## In2AsP (001) covered by TaIr
ML-r2SCAN with HSE06 band edges results
remark: this method failed a lab check
electron barrier height: -0.03 eV